Estimates from a network trained on simulations for real and hypothetical materials:

Crystal & Space group & Functional & G-modulus [GPa] \\
\hline
Hg$_{3}$Sr$_{4}$Se$_{10}$ & P2$_{1}$/c & ML-r2SCAN+rVV10 & 17.1 \\
BiLa$_{2}$Te$_{3}$ & P-4m2 & ML-r2SCAN+D4 & 27.6 \\
La2Te3 & C2/m & ML-r2SCAN+D4 & 15.3 \\
AlHf$_{3}$LiC$_{4}$ & R3m & ML-r²SCAN & 123 \\